## hexagonal InN(11-20)/cubic Na2Se(111) heterostructure
ML-r²SCAN+rVV10 with HSE06 band edges results
valence offset (film less substrate): 0.63 eV